Properties predicted by machine learning

monoclinic BiO2(100) on tetragonal AlGaAs2(112) [zincblende (110)] was studied in ML-r2SCAN+rVV10 with HSE06 band edges, where its hole barrier from BiO2 into AlGaAs2 equals -1.3 eV.

Within ML-r2SCAN+rVV10 with HSE06 band edges, cubic BaO(100) on rhombohedral Bi2Se3(0001) is found to have a hole barrier from BaO into Bi2Se3 of 0.5 eV.

Within ML-r2SCAN+rVV10 with HSE06 band edges, cubic KH(100) on cubic ZnGa2O4(110) is found to have a hole barrier from KH into ZnGa2O4 of 2.2 eV.

Within ML-r2SCAN+rVV10 with HSE06 band edges, cubic ZnTe(110) on tetragonal BaTiO3(110), fit 4 is found to have a hole barrier from ZnTe into BaTiO3 of 2.8 eV.

rhombohedral KTbS2(10-14) on cubic Mg2Sn(111), fit 2 was studied in ML-r2SCAN+rVV10 with HSE06 band edges (remark: 4f levels left out), where its hole barrier from KTbS2 into Mg2Sn equals -3.0 eV.

rhombohedral TlBiS2(10-14) on tetragonal BaHI(001), fit 2 was studied in ML-r2SCAN+rVV10 with HSE06 band edges, where its hole barrier from TlBiS2 into BaHI equals 1.4 eV.

Within ML-r2SCAN+rVV10 with HSE06 band edges, cubic KF(100) on cubic Y2O3(110) is found to have a hole barrier from KF into Y2O3 of -3.0 eV.

Within ML-r2SCAN+rVV10 with HSE06 band edges, triclinic Te3SeO8(001) on cubic PbSe(100), fit 3 is found to have a hole barrier from Te3SeO8 into PbSe of -2.6 eV.